Machine-learning estimates, not calculations

formula	symmetry	system	functional	remark	trap level Et − Ev (+/−) [eV]
hafnium oxide (HfO2)	Pca2_1	Sn–Ta defect pair (Sn_Hf–Ta_Hf)	estimated DFT-HSE06	shallow levels aren't counted	4.47